Machine-learning estimates, not calculations

| Compound | Space group | System | Theory | Remark | Result |
|---|---|---|---|---|---|
| zircon-type hafnium orthosilicate | - | substitutional Y on the Si site complexed with substitutional Ta on the Hf site | ML-predicted HSE | shallow levels aren't counted | transition level ε(1+/0) measured from the VBM 0.83 eV |
| rutile titania | P4₂/mnm | Mo diffusing interstitially, 4+ charge state | surrogate HSE | - | migration barrier 1.62 eV |
| beta-gallium(III) oxide | - | substitutional Sn on the Ga site complexed with substitutional Na on the Ga site | ML-HSE | shallow levels aren't counted | transition level ε(0/1-) measured from the VBM 1.01 eV |
| silicon | - | substitutional P dopant complexed with a substitutional Ge dopant | surrogate HSE | - | association energy for (Ge_{Si}–P_{Si})[1+] from Ge_{Si}[0] + P_{Si}[1+] (positive means attraction) -0.01 eV |
| aluminum nitride | - | Na at an interstitial site complexed with a vacancy on the N sublattice | ML-HSE | - | association energy for (V_{N}–Naᵢ)[4+] from V_{N}[3+] + Naᵢ[1+] (positive means attraction) -1.25 eV |
| cubic BAs | F-43m | Cd on B's site next to interstitial H | estimated HSE | shallow levels aren't counted | transition level ε(0/2-) measured down from the CBM 0.21 eV |
| wurtzite BeO | P63mc | Te on O's site next to Y on Be's site | ML-predicted HSE | - | association energy for neutral pair from neutral constituents (positive means attraction) 1.61 eV |
| hafnia | Pca2₁ | vacancy on the Hf sublattice complexed with substitutional Ag on the Hf site | estimated HSE | - | association energy for Fermi level at the host's own trapped hole's level (positive means attraction) 0.91 eV |
| ordered ferroelectric HZO | Pc | Ca diffusing interstitially, 2+ charge state | surrogate HSE | - | migration barrier 2.16 eV |
| bixbyite In2O3 | Ia-3 | S on O's site next to Ta on In's site | ML-estimated HSE | shallow levels aren't counted | transition level ε(8+/4+) measured from the VBM 0.35 eV |
| 2H-MoS2 | P63/mmc | Al on Mo's site next to interstitial Co | estimated HSE | - | association energy for neutral pair from neutral constituents (positive means attraction) 1.98 eV |
| m-zirconium dioxide | - | substitutional W on the Zr site complexed with substitutional Si on the Zr site | surrogate HSE | - | association energy for (Si_{Zr}–W_{Zr})[3-] from Si_{Zr}[2-] + W_{Zr}[1-] (positive means attraction) -0.26 eV |